rhombohedral Mg2ScTaO6 (space group R-3m) by ML-r²SCAN → incompressibility 163 GPa
rhombohedral MgPbBr6 (space group R3) by ML-r²SCAN → electronic part of the relative permittivity at the r²SCAN level 4.75